Estimates, from a fitted model

# ML-estimated zero-frequency dielectric constant; ML-estimated band gap [eV]; ML-estimated thermal conductivity [W/(m K)]; ML-estimated mean atomic volume [Å³/atom]; ML-estimated rigidity [GPa]
Pb0.5Mn0.5O, 22.2, 2.33, 2.46, 15.59, 29.4
Ba4ErLa3O10, 28.2, 4.67, 1.01, 18.68, 43.8
Ag3MoPO7, 10.5, 2.92, 0.77, 13.38, 16.3
HfH4, 16.8, 2.59, 14.7, 7.50, 59
RbLuAs4O12, 7.6, 4.59, 2.92, 14.99, 29.8
Cd2HfO4, 17.1, 3.41, 3.21, 12.68, 57
Ca0.03Sr0.97O, 14.8, 5.71, 6.2, 16.97, 58
Mn6In4Ge3O18, 13.4, 2.77, 3.86, 11.78, 63
AlScSe3, 12.2, 2.07, 2.32, 24.9, 20.5
GeBNO4, 5.1, 4.51, 5.5, 12.67, 29.5
RhTiTaO6, 32.4, 1.89, 5.4, 10.98, 98
CaNb4N4O5, 35.2, 2.15, 2.86, 11.80, 97
Nb0.3O3RbTa0.7, 217, 3.39, 3.14, 14.50, 64
Nd2Ti2GeO9, 26.8, 3.48, 1.73, 12.33, 64
Pr3WO6F3, 20.2, 3.65, 1.64, 13.64, 53
Ba3Hf3Mn2S13, 14.7, 1.71, 1.03, 24.1, 25.4
PAuO4, 5.3, 2.65, 7.2, 14.07, 17.8
EuWO3, 24.0, 0.62, 4.42, 12.89, 80
Nd2MnS4O16, 8.5, 5.26, 1.94, 12.99, 32.3
Sr5Ta3.29Nb0.71O15, 33.5, 4.21, 1.51, 13.37, 66
SmSeIO3, 9.4, 3.70, 1.53, 20.2, 19.6
indium trichloride (InCl3), 6.4, 5.10, 1.69, 26.5, 7.8
EuMg2As2, 14.1, 1.17, 4.72, 24.5, 37.0
Sm2NiO4, 24.3, 3.40, 2.97, 12.60, 73
Fe12GeO20, 20.3, 2.28, 7.1, 10.32, 72
Sr4FeAl3O10, 11.0, 3.42, 2.69, 14.25, 49.2
Sr5Ta2Sb2O15, 21.9, 4.19, 1.65, 13.47, 75
Tl2Na3As3O10 [C2/c], 10.1, 3.88, 1.38, 15.44, 19.0
K4Zr2Al2Si4O17, 9.0, 6.37, 2.06, 13.93, 42.7
Rb3Fe(OH)6 [R-3c], 8.0, 2.95, 1.23, 12.89, 12.8
Tm3Ca4ErO10, 17.9, 5.59, 1.68, 14.03, 68
Eu3H2I8, 7.8, 2.70, 0.75, 35.4, 8.1